Estimates, from a fitted model

# ML-estimated band-gap energy [electron-volts]; ML-estimated Debye temperature [K]; ML-estimated thermal conductivity [W/(m K)]; ML-estimated mean atomic volume [Å^3]
In3Sc4Pr3Ba6Se21: 1.84 224 0.70 27.9
CaCrAs2O8: 2.49 429 3.2 12.53
NiMo0.3H6S0.7O7: 3.29 430 1.9 9.13
AsOsSe: 0.99 392 11 17.49
SrFe2As1.83P0.17: 0.29 276 2.6 18.79
Er0.9Lu0.1P4HO12: 7.76 418 2.2 12.57
In2SiAg6S8: 1.96 197 0.34 22.5
Sb3BrO4: 2.90 215 1.5 19.15
Ge2CCl2O3: 4.94 208 2.4 20.9
Rb2SnHgSe4: 2.07 143 0.54 30.5
FeCo(TeO3)3: 2.40 319 1.8 13.75
Ge0.39Sn0.61S: 1.31 234 0.9 23.0
ErNbO3: 1.28 435 4.2 12.27
SmSc0.64In0.36O3: 4.65 462 2.5 13.13
CaF0.5H1.5 (Pnma, #62): 3.77 550 4.2 12.55
Ta2Pd0.96Zn0.04S6: 0.81 239 13 19.39
BiZn2TaO6: 2.90 346 1.5 12.78
Al3LiTe5: 2.50 199 2.3 29.9
Nd2ZrZnS6: 1.70 300 1.1 21.3
K4La0.2Nb1.8S11: 2.25 215 1.1 26.0
PrS0.2Se0.8F: 2.31 305 2.1 19.71
SnK5P3: 1.21 223 1.1 31.3
WCuSe4: 0.89 192 2.8 22.5
Eu2Sc0.95Sb1.05S5: 1.20 262 0.9 23.6